Estimates, from a fitted model

Columns: ML-estimated forbidden gap [eV]; ML-estimated thermal conductivity κ [W/mK]; ML-estimated indentation hardness [HV]; ML-estimated Young's modulus [gigapascals]
Cd0.99Ag0.01Te: 1.49, 4.10, 64, 37
SnPbSe2: 0.23, 0.95, 54, 63
Ca2GaClO3: 4.80, 3.84, 420, 120
ZrCu3Se2Br6: 1.82, 0.87, 130, 30
Ag2Ge(LuS3)2: 2.37, 0.79, 310, 69
In4PbS7: 1.80, 1.04, 190, 62
Ti0.77Zr0.23S3: 1.16, 2.89, 310, 65
Tl2Nd2Te3S10: 1.70, 0.82, 150, 39
CaLiAs: 1.79, 4.21, 410, 90
BaSr5Se1.8S4.2: 3.68, 3.11, 230, 76
Na2La2GeS6: 3.10, 1.00, 260, 50
Tl2GeSrS4 (P21/c, monoclinic): 2.42, 0.60, 130, 34
Cd0.43Ba0.57Te: 1.95, 0.68, 140, 42
Al0.64In0.1274Zn0.0026Ga0.23N: 4.17, 13.1, 1500, 270
La2SnSiS6: 2.45, 0.78, 250, 60
NaCuTi2Cl11: 2.07, 0.83, 140, 19
K2SnTeSe6: 1.68, 0.60, 100, 26
Ga0.13In0.87AgSe2: 1.36, 0.72, 150, 39
Na2LiNbS4: 2.86, 1.15, 150, 28
Si0.1Ge0.9PbS3: 2.37, 0.79, 160, 41
K3CoNi3Br2Cl9: 2.84, 0.96, 120, 25
Na1.9K0.1P4O11: 7.37, 2.22, 350, 55
AgAl0.19Ga0.81Te2: 1.45, 1.04, 200, 47
GdRbTe3Zn (Cmcm, orthorhombic): 2.05, 0.87, 140, 32
ZnPtSe0.44S2.56: 1.38, 4.42, 320, 80
In0.27Ga0.73CuSe0.08S1.92: 2.04, 2.89, 370, 90
Tl2Cd2Mo3O12: 3.61, 1.31, 280, 44
Be3Al1.4Ga0.6Si6O18: 8.54, 8.6, 1300, 200
Al0.97Mn0.03N: 5.20, 63, 1900, 320
Zn0.58Mg0.42Se: 3.30, 3.86, 160, 59
LiTiCu3S3.2O0.8: 2.18, 1.97, 360, 65
NH6MnErC2Cl2 (R3c, rhombohedral): 3.25, 1.29, 170, 34